## Y5Sn3 (space group Cmmm, #65), Y vacancy migration, path: the easiest
ML-r²SCAN on a learned potential's paths results
activation barrier for hopping: 0.88 eV

## V16Cr15Mo5W4 (space group C2/m, #12), W interstitial migration, path: the easiest
ML-r²SCAN on a learned potential's paths results
activation barrier for hopping: 0.73 eV

## Pd8GaAl2 (space group Immm, #71), Al vacancy migration, path: the easiest
ML-r²SCAN on a learned potential's paths results
activation barrier for hopping: 1.74 eV

## Na4TaNb3O12 (space group R3, #146), Na vacancy migration, ion charge: 1, path: the easiest
ML-r²SCAN on a learned potential's paths results
activation barrier for hopping: 1.08 eV